Learned estimates of DFT results.

Formula & Symmetry & Method & Estimated band gap [eV] \\
\hline
RbAsUS$_{3}$ & Cmcm & ML-r²SCAN+rVV10 & 0.43 \\
Ta$_{6}$Mo$_{5}$Mn & Immm & ML-r2SCAN meta-GGA & 0.00 \\
Ba10Al2ClF25 & Fd-3m & ML-r2SCAN meta-GGA & 6.85 \\
FeO(SO$_{4}$) & P3 & ML-r²SCAN+U & 0.70 \\
Hf$_{3}$BOTe & Pmma & ML-r2SCAN meta-GGA & 0.00 \\
Y$_{3}$Ga$_{8}$Si$_{3}$ & P3$_{2}$21 & ML-r2SCAN meta-GGA & 0.00 \\
BiTiWO$_{6}$ & C2 & ML-r²SCAN+U & 1.09 \\
Y$_{2}$Bi$_{4}$O$_{8}$Te & I4/mmm & ML-r²SCAN+rVV10 & 0.22 \\